K5Na10Ca3H21 (Pmmn) | ML-HSE | predicted VBM–CBM gap 4.14 eV
Zn2Ni3SbO8 (R-3m) | ML-r2SCAN+U | predicted VBM–CBM gap 0.00 eV
chalcopyrite MgGeP2(001)/cubic PtP2(110) interface | ML-r2SCAN+rVV10 with HSE06 band edges | valence band step from PtP2 to MgGeP2 -0.12 eV
PbPt2Te3 (P-3m1), (0001) surface | ML-r²SCAN | work function 4.14 eV
P42/mnm MgTa2O6(100) on P6422 TaSi2(0001) | ML-r2SCAN+rVV10 (remark: this method failed a lab check) | ideal work of separation (W_sep) 1.49 J m-2
Dy2BiLuO7 (P-1) | ML-r²SCAN | compression modulus 157 GPa
Fr3LaNb2O8 (P-3m1), T = 300 K | ML-r²SCAN | phonon thermal conductivity of the isotopically pure crystal 0.77 W/m-K
Li3Be2As2P5 (Cmcm) | ML-HSE | predicted VBM–CBM gap 0.85 eV
monoclinic Bi2Se3O10(100) on top of monoclinic Ga2O3(100) | ML-r2SCAN+rVV10 (remark: this method failed a lab check) | ideal work of separation (W_sep) 0.40 J m-2
Zr3Ga6Ge2Mo2Se2 (R-3m), (0001) surface | ML-r²SCAN | work function 5.28 eV
amorphous (CaO)0.58(ZnO)0.31(SnO2)0.11 | ML-r²SCAN (remark: a learned potential made the glass) | zero-frequency dielectric constant 13.6
Ga2GeSe (I-42d), (116) surface | ML-r²SCAN | E_vac − E_VBM 5.01 eV
amorphous (Al2O3)0.356(SiO2)0.485(Ta2O5)0.159 | ML-HSE (remark: a learned potential made the glass) | predicted band gap (tail states included) 5.03 eV
Zr5Te4 (I4/m) | ML-r²SCAN | intrinsic resistivity at 300 K 82 uOhm cm
amorphous (Ta2O5)0.835(SrO)0.165 | ML-r2SCAN with HSE06's shift (remark: a learned potential made the glass; this method failed a lab check) | predicted Tauc optical gap 4.67 eV
Mg3As2O8 (Cmce), (100) surface | an ML model of the study of adsorption in HSE06 (starting from r2SCAN's structures) | OH adsorption energy (HSE06) 1.81 eV